crystal	theory	remark	n-type SBH [eV]
Ca3Au contact to Cd2SeTe(110)	ML-r2SCAN with HSE06 band edges	this method failed a lab check	-0.4
LaIr5 contact to ZnO(000-1)	ML-r2SCAN with HSE06 band edges	this method failed a lab check	0.1
TiIr3 contact to AlGaAs2(110)	ML-r2SCAN with HSE06 band edges	this method failed a lab check	0.8
SrSi contact to β-Ga2O3(001)	ML-r2SCAN with HSE06 band edges	this method failed a lab check	-0.2
PtGe on AlN(0001)	ML-r2SCAN with HSE06 band edges	this method failed a lab check	3.0
Re contact to AlGaN2(000-1)	ML-r2SCAN with HSE06 band edges	this method failed a lab check	1.7
V3Sn contact to O-terminated diamond(111)	ML-r2SCAN with HSE06 band edges	this method failed a lab check	3.2
TaAl3 contact to 4H-SiC(0001)	ML-r2SCAN with HSE06 band edges	this method failed a lab check	1.5